ML estimates for real and hypothetical materials:

Crystal & Symmetry & Case & Theory & Remark & Result \\
\hline
NaNiO$_4$V & Imma & (101)-oriented surface & ML-r2SCAN+U & - & IP 4.88 eV \\
Fe$_3$Mg & Pm$\bar{3}$m & (111)-oriented surface & ML-RPBE & - & RPBE E$_{ad}$(CH$_3$) 0.46 eV \\
Al$_2$Co$_3$In$_3$N$_8$ & I$\bar{4}$2d & - & ML-r2SCANh & - & clamped-ion dielectric permittivity ε(∞) 7.94 \\
interface between YGa$_6$ and c-BN(001) & - & - & ML-r2SCAN with HSE06 band edges & this method failed a lab check & n-type Schottky barrier 3.18 eV \\
BaIr$_3$Mn$_4$Pt$_5$ & P3m1 & - & ML-r2SCAN & - & plasma energy 2.59 eV \\
As3N & P-3m1 & - & ML-r2SCAN+rVV10 & - & shear elastic modulus 25.4 GPa \\
amorphous YAlLaO$_x$ (Y:Al:La = 61:24:15) & - & - & ML-r2SCAN & a learned potential made the glass & static relative permittivity 17.5 \\
PbTiO$_3$/AgTaO$_3$ interface, coherently strained to (001)-oriented CaGeO$_3$ & - & - & an ML model of a dielectric-dependent hybrid + spin-orbit coupling & this method failed a lab check & conduction band offset E$_c$(AgTaO$_3$) − E$_c$(PbTiO$_3$) 0.30 eV \\
SiO$_2$/Ga$_3$Ti interface & - & - & ML-r2SCAN & a learned potential made the glass; this method failed a lab check & EWF 4.32 eV \\
Al$_2$Si$_2$Sr$_3$ & Immm & Al_Si + Si_Al antisite pair, charge: 0 & ML-r2SCAN & - & energy required to interchange two atoms on nearby lattice sites 0.50 eV \\
interface between MoSi$_2$ and AlAs(001) & - & - & ML-r2SCAN & - & interfacial energy σ 2.14 J m-2 \\
Ag$_7$CuGe$_4$Hg$_4$S$_{16}$ & Ama2 & - & ML-HSEsol & - & predicted bandgap energy 1.36 eV \\
LiO & P2$_1$/c & (001)-oriented surface, from the bulk band edges & ML-HSE06 & - & IP 5.14 eV \\
Cs$_2$O$_7$Pb$_2$Si$_2$ & P$\bar{3}$m1 & - & ML-r2SCAN & - & average electron effective mass 0.71 m₀ \\
Ru(0001) deposited on Ti-terminated Ti$_2$SnC(0001) & - & - & ML-r2SCAN+rVV10 & this method failed a lab check & work of separation (WoS) 5.67 J m-2 \\
RbS$_5$Tl & Cm & antisite rubidium on the thallium sublattice & ML-DD-RSH-CAM & further charges may be stable & E(+/0) - E$_{VBM}$ 0.37 eV \\